Crystal & Symmetry & System & Functional & Remark & Result \\
\hline
In0.0625Ga0.9375As/InP on GaAs(001) & - & - & ML-HSE06 + spin-orbit coupling & this method failed a lab check & electron barrier from the first layer into the second -0.1 eV \\
amorphous SiO$_2$–TiO$_2$–SrO (55 mol% SiO$_2$, 40 mol% TiO$_2$, 5 mol% SrO) & - & - & ML-r2SCAN+rVV10 & a learned potential made the glass & Young's modulus 70 GPa \\
DyAl$_2$O$_4$I & P4/mmm & Mg at the Dy position & ML-r2SCAN with HSE06 band edges & further charges may be stable; 4f levels left out & transition level above valence band (0/-1) 0.5 eV \\
Na2CuPd2O6 & C2/m & - & ML-r2SCAN+U & - & hole mass 8 m_e \\
a-Ho$_2$Hf$_2$O$_7$/4H-SiC gate stack & - & - & ML-r2SCAN with hybrid band edges & a learned potential made the glass; this method failed a lab check; 4f levels left out & electron barrier 0.4 eV \\
U$_3$Si$_2$S$_{13}$ & R$\bar{3}$ & - & ML-DFT (r2SCAN) & - & bulk modulus 25 GPa \\
double-layer VIrTe$_4$ & - & - & ML-r2SCAN+rVV10 & this method failed a lab check & work of separation 0.41 J/m² \\
BaAg2 & Imma & - & ML-DFT (r2SCAN) & - & plasma frequency 3.3 eV \\
La$_4$B$_2$N$_5$ & C2/m & single B ↔ N site swap, charge: 0 & ML-DFT (r2SCAN) & - & energy to exchange two nearby atoms 3.6 eV \\
(0001) GeSi$_8$C$_9$ surface & P31m & from the bulk band edges & ML-DFT (r2SCAN) & - & ionization potential 5.6 eV \\
SrIn2O4 & Fd-3m & Sr on In's site, in the growth that favours it most & ML-r2SCAN with HSE06 band edges & further charges may be stable & formation energy with Fermi level in mid gap 1.5 eV \\
Lu$_2$NiCu$_2$Si$_4$ & Cmmm & - & ML-DFT (PBEsol) & - & formation energy -0.6 eV/atom \\
MgTi$_2$O$_5$ & C2/m & neutral vacancy on the Ti sublattice, under titanium-rich conditions & ML-DFT (r2SCAN) & - & formation energy 13.5 eV \\
NaYS$_2$(10$\bar{1}$1)/Cu$_2$O(110) heterojunction & - & - & ML-r2SCAN+rVV10 with HSE06 band edges & - & valence offset (film less substrate) -1.3 eV \\
film of V$_3$Ti on a-SiO$_2$ & - & - & ML-DFT (r2SCAN) & a learned potential made the glass; this method failed a lab check & effective work function 3.8 eV \\
Na4Al3BTe8 & P-1 & - & ML-r2SCAN+rVV10 & - & formation energy -0.7 eV/atom \\